Neural-network predictions for known or invented materials (not first-principles results):

Calculations on AlVMoO₇ (aluminum vanadium molybdenum oxide) in P1̄ with ML-DFT (r2SCAN) yield an ionic permittivity of 5.
Calculations on Ca4MgO5 in R-3m with ML-r²SCAN and r²SCAN+rVV10 yield an ionic permittivity of 11.
With ML-r²SCAN+U and HSE06, we obtain for BeVO(SeO₃)₂ in P2₁/c an ionic permittivity of 3.1.
Calculations on CsBiMo₂O₈ (cesium bismuth molybdenum oxide) in P2/c with ML-DFT (r2SCAN) yield an ionic permittivity of 15.
Calculations on CaAgScTe₃ (calcium silver scandium telluride) in P2₁/m with ML-DFT (r2SCAN) yield an ionic permittivity of 11.
With ML-r²SCAN and r²SCAN+rVV10, we obtain for CaZnS2 in Cmc21 an ionic permittivity of 7.
Calculations on YMg₂ScSe₆ (yttrium magnesium scandium selenide) in R3 with ML-DFT (r2SCAN) yield an ionic permittivity of 9.
Calculations on Pr2GeTe4 in C2/m with ML-r²SCAN and r²SCAN+rVV10 yield an ionic permittivity of 30.
Calculations on Mg₂In₂Se₅ (magnesium indium selenide) in P3̄m1 with ML-r²SCAN and r²SCAN+rVV10 yield an ionic permittivity of 6.
Calculations on BiFe₂ScO₆ (bismuth iron scandium oxide) in R3 with ML-r²SCAN+U and HSE06 yield an ionic permittivity of 25.
Calculations on VBrCl in P3m1 with ML-r²SCAN+rVV10 and HSE06 yield an ionic permittivity of 1.1.
Calculations on SrY₂SnO₆ (strontium yttrium tin oxide) in R3 with ML-DFT (r2SCAN) yield an ionic permittivity of 9.
With ML-r²SCAN+U and PBEsol+U, we obtain for Zn₃CrPb₂O₉ (zinc chromium lead oxide) in Pmc2₁ an ionic permittivity of 15.
With ML-DFT (r2SCAN), we obtain for CaTaAsO6 in P312 an ionic permittivity of 11.
Calculations on CsYO₂ (cesium yttrium oxide) in P2₁/c with ML-DFT (r2SCAN) yield an ionic permittivity of 8.
Calculations on AlBi(AsO₄)₂ in I4̄m2 with ML-DFT (r2SCAN) yield an ionic permittivity of 14.
Calculations on InAsP in P2₁/c with ML-DFT (r2SCAN) yield an ionic permittivity of 3.2.
With ML-r²SCAN and r²SCAN+rVV10, we obtain for CsNdTe₂ (cesium neodymium telluride) in R3̄m an ionic permittivity of 6.
With ML-DFT (r2SCAN), we obtain for double perovskite Ca₂ScSbO₆ an ionic permittivity of 14.
Calculations on Y₄TiGe₂O₉F₆ in Cmcm with ML-DFT (r2SCAN) yield an ionic permittivity of 9.
Calculations on Sr₂Ge₂TeWO₁₂ in C2/m with ML-DFT (r2SCAN) yield an ionic permittivity of 9.
With ML-r²SCAN and r²SCAN+rVV10, we obtain for Sr₂Mg₅Zn₅Sb₈ (strontium magnesium zinc antimonide) in I4̄2d an ionic permittivity of 11.
Calculations on Sr₃P₂Ge₃O₁₂ in P1̄ with ML-r²SCAN+U and PBEsol+U yield an ionic permittivity of 7.
Calculations on AuPO₄ in P1̄ with ML-r²SCAN and r²SCAN+rVV10 yield an ionic permittivity of 1.9.
With ML-r²SCAN and r²SCAN+rVV10, we obtain for SnCaTe₂ (tin calcium telluride) in R3m an ionic permittivity of 26.
With ML-DFT (r2SCAN), we obtain for Ac₄Ti₃O₁₂ (actinium titanium oxide) in R3̄ an ionic permittivity of 54.
With ML-r²SCAN+U and HSE06, we obtain for Ba₂MgZnCu₂F₁₂ in Fdd2 an ionic permittivity of 7.
With ML-DFT (r2SCAN), we obtain for BaPbF6 in R-3 an ionic permittivity of 8.
With ML-r²SCAN and r²SCAN+rVV10, we obtain for In₄Te₃Se₃ in Cm an ionic permittivity of 4.5.
Calculations on Li₂Nd₂ScSbTe₇ in R3̄m with ML-r²SCAN and r²SCAN+rVV10 yield an ionic permittivity of 20.
Calculations on B₂Sb₄BrO₆F in P2₁/c with ML-DFT (r2SCAN) yield an ionic permittivity of 7.
With ML-DFT (r2SCAN), we obtain for Hf2ZrO6 in P21/c an ionic permittivity of 16.